# Output of a DFT surrogate for possibly hypothetical materials

- cubic ZnTe(111)A/orthorhombic LaBO3(011) interface: ML-r²SCAN+rVV10 minimum atom–atom distance between film and substrate 1.98 angstrom